Learned estimates of DFT results for known or invented materials

With ML-r2SCAN+U, we obtain for the interchange of one Nd atom and one Cl atom in matlockite-type NdOCl (charge: 0) an energy cost of swapping two nearby atoms of 8.89 eV. With ML-r2SCAN, we obtain for the As_Ga + Ga_As antisite pair in Ga₄As₃N in P-43m (charge: 0) an energy cost of swapping two nearby atoms of 2.47 eV. Calculations on the Os_Ru + Ru_Os antisite pair in RuOsSi₄ in Cmce (charge: 0) with ML-r2SCAN yield an energy cost of swapping two nearby atoms of 0.11 eV. With ML-r2SCAN, we obtain for the Sn_Zn + Zn_Sn antisite pair in ZnSnP₂ in I-42d (charge: 0) an energy cost of swapping two nearby atoms of 0.90 eV.